Learned estimates of DFT results for real and hypothetical materials.

We ran ML-DFT-r2SCAN on a (110) slab of Si2VIn (Fm-3m) and found that its surface energy is 0.6 J/m2. When a (010) slab of GdNiHg7Mn7Se8Cl8 (Cm) is calculated with ML-r2SCAN+rVV10, the surface energy is 0.4 J/m2. We ran ML-DFT-r2SCAN on a (201) slab of Na3LiMg6Ge4 (Cc) and found that its surface energy is 0.6 J/m2. When a (110) slab of CsKNaPO4 (P2_13) is calculated with ML-DFT-r2SCAN, the surface energy is 0.4 J/m2. We ran ML-DFT-r2SCAN on a (010) slab of Fe3Al5 (Cmmm) and found that its surface energy is 1.7 J/m2. We ran ML-DFT-r2SCAN on a (101) slab of Sr3LaCu2Al2O10 (P2_1) and found that its surface energy is 1.2 J/m2. When a (01-14) slab of Ag3GaCo2O6 (P-3m1) is calculated with ML-DFT-r2SCAN, the surface energy is 1.2 J/m2. We ran ML-DFT-r2SCAN on a (11-1) slab of Ca3Rh2 (C2/m) and found that its surface energy is 0.7 J/m2. We ran ML-r2SCAN+rVV10 on a (113) slab of Mn3AlTe6 (Pm) and found that its surface energy is 0.4 J/m2. We ran ML-r2SCAN+rVV10 on a (100) slab of LaCuI4 (P4/nbm) and found that its surface energy is 0.2 J/m2. We ran ML-DFT-r2SCAN on a (40-1) slab of CaZn3Si2 (C2/m) and found that its surface energy is 0.8 J/m2. We ran ML-DFT-r2SCAN on a (321) slab of Sr3Y2Mo3O6N6 (Ia-3) and found that its surface energy is 1.2 J/m2.